A fitted model's guesses for real and hypothetical materials (not simulated directly)

Within ML-r2SCAN, the Ag(Bi) alloy at 750 K is found to have a free energy change per solute atom on segregation from the bulk to grain boundaries of -0.31 eV.
Within ML-r2SCAN+rVV10, Mg2O2H2BrF (Pmc2_1) is found to have a predicted bandgap of 4.67 eV.
A (100)-oriented surface of lanthanum bismuth sulfide (LaBi2S4) (Pmna) was studied in an ML model of the study of adsorption in HSE06 (starting from r2SCAN's structures), where its ΔE_ads(OH) at the HSE06 level equals -0.28 eV.
hexagonal Mo2GaC (0001)/β-BaCu4S3 (010) was studied in ML-r2SCAN+rVV10 with HSE06 band edges (remark: this method failed a lab check), where its electron barrier height equals -0.06 eV.
amorphous Zr64Y36 oxynitride with 9% N was studied in ML-r2SCAN+rVV10 (remark: a learned potential made the glass), where its volumetric mass density equals 5.36 g/cm3.
Tl2Se3 (P61) was studied in ML-r2SCAN+rVV10, where its direction-averaged phonon thermal conductivity of the isotopically pure crystal at 300 K from the Boltzmann transport equation with r2SCAN equals 0.33 W m⁻¹ K⁻¹.
Within ML-r2SCAN+rVV10, YSr2O2(BO3) (Pbam) is found to have a predicted bandgap of 4.24 eV.
Within ML-r2SCAN+rVV10, GaMg2SbTe2 (P3m1) is found to have an effective hole mass of 0.53 mₑ.
crystalline Tc3Ta/a-Al2O3 was studied in ML-r2SCAN (remark: a learned potential made the glass), where its unrelaxed work of adhesion equals 2.53 J/m2.
Within ML-r2SCAN on a learned potential's paths, V migration by the vacancy mechanism in Ca2Al13VZn4 (Pmc21) (path: the easiest) is found to have a migration energy of 2.30 eV.
intermetallic Ba6AgAu2 (Pnnm) was studied in ML-r2SCAN, where its plasma energy equals 1.69 eV.
Within ML-r2SCAN, the (31-2) surface of CsAsP2Se7 (C2) is found to have a surface energy of 0.14 J/m2.
monolayer ZrS2/Bi (01-12) was studied in ML-r2SCAN+rVV10, where its rigid work of separation equals 0.38 J/m2.
V_Pb[0] in lead tantalum sulfide (PbTa2S4) (R32) (μ_Pb at the Pb-rich limit) was studied in ML-r2SCAN, where its E_f equals 0.53 eV.
Within ML-HSE06, a (010)-oriented surface of lutetium nickel osmium oxide (Lu2Ni24OsO29) (Ccc2) (from the bulk band edges) is found to have an E_vac − E_VBM of 4.90 eV.
Within ML-HSE06, Mo3Ti9S16O8 (P4/n) (remark: without LO-TO splitting) is found to have a highest Γ-point phonon frequency of 709 cm^-1.
Ir on CdZnTe2(001) was studied in ML-r2SCAN, where its areal energy density of the interface equals 1.42 J/m2.
strontium indium chromium oxide (Sr3InCrO6) (P6_3cm) was studied in ML-r2SCAN+U (remark: without LO-TO splitting), where its highest Γ-point phonon frequency equals 652 cm^-1.
Within ML-r2SCANh, zinc aluminum chromium oxide (Zn2Al3CrO8) (R-3m) is found to have a clamped-ion dielectric permittivity ε(∞) of 3.47.
trigonal CaMg2As2 (0001)/TiO2 (101) [P4_2/mnm] was studied in ML-r2SCAN+rVV10 (remark: this method failed a lab check), where its work of separation (WoS) equals 0.94 J/m2.
Within ML-r2SCAN+rVV10, glassy Ti0.66Hf0.34O2 (remark: a learned potential made the glass) is found to have a ΔE_form of -3.45 eV/atom.
Within ML-r2SCAN, the (10-12) surface of SrInIO6 (P-31c) is found to have an E_vac − E_VBM of 6.56 eV.
CdS0.625Se0.375/GaAs0.125P0.5625Sb0.3125 on AlSb(001) was studied in ML-HSE06 + spin-orbit coupling (remark: this method failed a lab check), where its conduction band lineup (second layer measured from the first layer) equals 0.19 eV.
Within ML-r2SCAN+rVV10, TiSeO3F2 (P2_1/c) is found to have a formation energy of -2.40 eV/atom.